Approximate values: calculated results with some random noise added.

For a system consisting of Pt3Ca on amorphous SiO2 (remark: a learned potential made the glass), the approximate r²SCAN unrelaxed work of separation is 1.45 J/m².
In the case of 1L WSSe (Se side down)/NiSi₂(111), the unrelaxed work of separation from approximate r2SCAN+rVV10 is 0.07 J/m².
In the case of 1L InSe/TiN(100), the unrelaxed work of separation from approximate r2SCAN+rVV10 is about 0.5 J/m².
For the unrelaxed work of separation of 1L HfSe₂/In(001), approximate r2SCAN+rVV10 yields 0.34 J/m².
